* ZnCdSe (Zn fraction 0.5625)/Zn0.375Mg0.625Se0.875Te0.125 heterojunction, pseudomorphic on Zn0.375Cd0.625Se(001): ML-HSE06+SOC (remark: this method failed a lab check) valence band discontinuity ΔEv (positive if higher in Zn0.5625Cd0.4375Se) 0.23 eV